Calculated results with some random noise added

GaN, complex formed by magnesium substituting for gallium and a native gallium interstitial; approximate hybrid DFT (HSE06) (remark: Mg_Ga–Ga_i(+2) has rearranged away from the named sites); complex binding energy (neutral defects, energy cost of separating the pair) 4.49 eV
AlN, complex formed by calcium substituting for aluminum and a vacancy on the aluminum sublattice; approximate hybrid DFT (HSE06) (remark: Ca_Al–v_Al can rearrange into a lower defect; v_Al can rearrange into a lower defect); complex binding energy (Ca_Al (q = -1) + V_Al (q = -1) → (Ca_Al-V_Al) (q = -2), energy cost of separating the pair) -0.09 eV
m-HfO₂, complex formed by sulfur substituting for oxygen and tin substituting for hafnium; approximate hybrid DFT (HSE06) (remark: S_O–Sn_Hf(+8) has rearranged away from the named sites; the host may rearrange around S_O–Sn_Hf(+8); S_O–Sn_Hf(+8) may not be converged; S_O(+8) may not be converged; a level of S_O–Sn_Hf may be missing); complex binding energy (S_O (q = +8) + Sn_Hf (q = 0) → (S_O-Sn_Hf) (q = +8), energy cost of separating the pair) 0.28 eV
4H-SiC in P6₃mc, complex formed by boron substituting for carbon and silicon on the carbon site; approximate hybrid DFT (HSE06); complex binding energy (B_C (q = -1) + Si_C (q = 0) → (B_C-Si_C) (q = -1), energy cost of separating the pair) 0.61 eV